Estimates, from a fitted model

# ML-estimated lattice constant c [Angstrom]; ML-estimated Debye temperature [K]; ML-estimated enthalpy of formation [eV/at.]
P-3m1 K3PrBi2, 10.7 149 -0.68
europium strontium iron oxide (Eu0.15Sr1.85FeO4) (I4/mmm, tetragonal), 16.9 441 -2.59
Br1 Mg2 P1 (R-3m, rhombohedral), 20.5 362 -1.25
P-31c KBaCrF6, 9.1 296 -3.46
R-3 NiPdF6, 14.6 350 -1.72
intermetallic Pd3W (P63/mmc, hexagonal), 5.3 332 -0.08
CuTe3.89Ir2S0.11 (P-3m1, trigonal), 10.4 158 -0.27
sodium zinc cobalt fluoride (NaZnCoF6) (P42/mnm, tetragonal), 8.0 382 -2.53